Predictions of a model fitted to DFT:

| compound | space group | system | method | surface energy [J/m²] |
|---|---|---|---|---|
| hexagonal In3Y | P6_3/mmc, hexagonal | (10-10) face | ML-DFT-r2SCAN | 0.74 |
| RaCoMnO4 | I4mm | (100) surface | ML-DFT-r2SCAN | 0.74 |
| hexagonal GaHf2SiN2 | P6_3/mmc, hexagonal | (10-10) face | ML-DFT-r2SCAN | 1.31 |
| monoclinic TaBiSr2O6 | P2_1, monoclinic | (1 1 0) face | ML-DFT-r2SCAN | 0.81 |
| orthorhombic Ni2Mo | Immm, orthorhombic | (0 1 3) face | ML-DFT-r2SCAN | 2.76 |
| triclinic C8H12FN7O3 | P-1, triclinic | (-1 1 1) face | ML-r²SCAN+rVV10 | 0.20 |
| orthorhombic GaCu2Er6 | Immm, orthorhombic | (0 1 1) face | ML-DFT-r2SCAN | 1.26 |
| trigonal AgCs3O2 | P-3m1, trigonal | (21-32) face | ML-DFT-r2SCAN | 0.22 |
| monoclinic Zn6Au5Co | C2/m, monoclinic | (0 0 1) face | ML-DFT-r2SCAN | 0.98 |
| orthorhombic Ba4N2Cl5 | Immm, orthorhombic | (1 0 5) face | ML-r²SCAN+rVV10 | 0.39 |
| cubic CdPtGd4 | F-43m, cubic | (1 0 0) face | ML-DFT-r2SCAN | 1.06 |
| Ti3V8MoC12 | P-3m1 | (0001) surface | ML-DFT-r2SCAN | 2.89 |